Neural-network predictions for real and hypothetical materials:

Crystal  Symmetry  Case  Theory  Remark  Result
SrZn2P2 (0001)/SrZnO2 (001) heterojunction  -  -  ML-r2SCAN+rVV10 with HSE06 band edges  -  valence offset (film less substrate) 2.62 eV
Mn2KS2  No. 139  -  ML-HSE06  -  predicted band gap 1.77 eV
CdSb4Te7  P-3m1  neutral Sb vacancy, Sb-rich  ML-r2SCAN  -  formation energy 0.62 eV
Li4C4Bi  No. 156  (11-20) slab  ML-RPBE  -  adsorption energy of C by RPBE 3.65 eV
MgGeF6  R-3  at 300 K  ML-r2SCAN  -  isotopically pure lattice thermal conductivity 7.6 W/(m K)
a-Al0.8Sc0.2O1.5/1L-MoTe2 interface  -  -  ML-r2SCAN with hybrid band edges  a learned potential made the glass; this method failed a lab check  electron barrier 1.80 eV
SiLaGa  Imma  -  ML-r2SCAN  -  bulk modulus 79 GPa
P-6m2 MoC(11-20) on Ibam Ba2ZnSb2(010)  -  -  ML-r2SCAN+rVV10  this method failed a lab check  work of separation 1.46 J/m²
IrNiBa2O6  No. 2  -  ML-r2SCAN+U and HSE06  -  electronic permittivity 5.60
Ir3ZnSb12  No. 148  -  ML-r2SCAN+rVV10  -  predicted band gap 0.00 eV
a-Sm0.9Al0.1O1.09N0.27/1L-MoTe2 interface  -  -  ML-r2SCAN with hybrid band edges  a learned potential made the glass; this method failed a lab check; 4f levels left out  electron barrier 2.33 eV
Ti6ZrY2O15  No. 15  -  ML-r2SCAN+U  without LO-TO splitting  highest zone-center phonon 752 cm⁻¹